Surrogate-model predictions

compound & method & remark & result \\
\hline
hexagonal Pd2Si(10-10) grown on cubic V3Si(110) & estimated r2SCAN+rVV10 & - & work of separation per unit area 4.52 J m-2 \\
hexagonal Cd(10-11) grown on cubic RuAl(110) & estimated r2SCAN+rVV10 & - & work of separation per unit area 2.61 J m-2 \\
fcc Ag(100) grown on orthorhombic YGe3(010) & estimated r2SCAN+rVV10 & - & work of separation per unit area 1.99 J m-2 \\
cubic MgAg(110) grown on rock-salt NdS(100) & estimated r2SCAN+rVV10 & - & work of separation per unit area 1 J m-2 \\
rock-salt LiF(100) grown on tetragonal SnF4(001) & estimated r2SCAN+rVV10 & - & work of separation per unit area 0.15 J m-2 \\
I-42m Cu2WS4(001) on Fm-3m RbCl(100) & estimated r2SCAN+rVV10 & - & work of separation per unit area 0.2 J m-2 \\
TiN(001) on RuO2(101) (rutile structure) & estimated r2SCAN+rVV10 & this method has passed no lab check, and failed one on pairs that react & interface separation energy 2.51 J m-2 \\
P63/mmc LiO(0001) on P-4m2 Si3Ge(112) [diamond structure (110)] & estimated r2SCAN+rVV10 & - & work of separation per unit area 1.2 J m-2 \\